Surrogate-model predictions

Q: What does estimated r²SCAN+rVV10 give for Ti₂AlC(0001) covered by Fe(110)?
A: The work of separation W_sep is 4.7 J m-2.

Q: What does estimated r²SCAN+rVV10 give for Pt₂B(101̄0) covered by Cu₃Al(100)?
A: The work of separation W_sep is 3.3 J m-2.

Q: What does estimated r²SCAN+rVV10 give for Pm-3m MgAu(100) on P-62m NaO(10-10) (remark: this method failed a lab check: work of separation)?
A: The work of separation W_sep is 2 J m-2.

Q: What does estimated r²SCAN+rVV10 give for Rb₂O(110) covered by LiZnP(110)?
A: The work of separation W_sep is 1 J m-2.